- orthorhombic Sr3As2 [Cmcm], As diffusing interstitially, path: the easiest: ML-r2SCAN+rVV10 on a learned potential's paths migration barrier 0.76 eV